Estimated by a model fitted to DFT

## CuAu(101) on an osmium diboride (210) (ruthenium diboride type) substrate
surrogate r2SCAN+rVV10 results
remark: this method has passed no lab check, and failed one on pairs that react
work of interfacial separation per unit area: 2.72 J m⁻²

## CoPt(100) deposited on Zr5Si3(0001)
surrogate r2SCAN+rVV10 results
interface separation energy: 4.43 J m⁻²

## silver oxide (110) deposited on cesium chloride (110)
surrogate r2SCAN+rVV10 results
interface separation energy: 0.66 J m⁻²

## tantalum diantimonide (001) deposited on HoNiSb(110)
surrogate r2SCAN+rVV10 results
remark: this method failed a lab check: work of separation
interface separation energy: 2.24 J m⁻²

## Ta3S2(010) deposited on trigonal silicon nitride (10-10)
surrogate r2SCAN+rVV10 results
remark: this method failed a lab check: work of separation
interface separation energy: 1.27 J m⁻²

## I4/m Hf5Te4(110) on C2/m TiO(001)
surrogate r2SCAN+rVV10 results
interface separation energy: 1.59 J m⁻²

## titanium nitride (001) on a ruthenium diboride (110) (ruthenium diboride type) substrate
surrogate r2SCAN+rVV10 results
remark: this method has passed no lab check, and failed one on pairs that react
work of interfacial separation per unit area: 2.04 J m⁻²

## osmium(0001) deposited on trigonal silica(10-10)
surrogate r2SCAN+rVV10 results
remark: this method failed a lab check: work of separation
interface separation energy: 2.82 J m⁻²

## C2 Ni5Ge3(100) on Fm-3m TaN(100)
surrogate r2SCAN+rVV10 results
interface separation energy: 2.76 J m⁻²

## vanadium pentoxide (001) deposited on rubidium hexachloroplumbate (111)
surrogate r2SCAN+rVV10 results
interface separation energy: 0.18 J m⁻²

## TbHg(110) deposited on yttrium fluoride (010)
surrogate r2SCAN+rVV10 results
remark: this method failed a lab check: work of separation
interface separation energy: 0.69 J m⁻²

## hafnium(10-10) deposited on rhodium(110)
surrogate r2SCAN+rVV10 results
interface separation energy: 5.78 J m⁻²

## beryllium(0001) deposited on Mo3B2(100)
surrogate r2SCAN+rVV10 results
interface separation energy: 4.04 J m⁻²

## holmium monosulfide (100) deposited on tetragonal molybdenum dioxide (001)
surrogate r2SCAN+rVV10 results
interface separation energy: 1.93 J m⁻²

## Nb5B6(010) deposited on Ba3SnO(110)
surrogate r2SCAN+rVV10 results
interface separation energy: 1.42 J m⁻²

## zirconium(0001) on an indium oxide (01−12) (corundum structure) substrate
surrogate r2SCAN+rVV10 results
remark: this method failed a lab check: a work of adhesion's change between two substrates
work of interfacial separation per unit area: 4.64 J m⁻²